Calculated results with some random noise added

[approximate HSE06] monoclinic HfO2, nearest-neighbour configuration of S occupying one O site and substitutional Nb on the Hf site (remark: a level of Nb_Hf–S_O may be missing): transition level above valence band (+3/+1) = 2.19 eV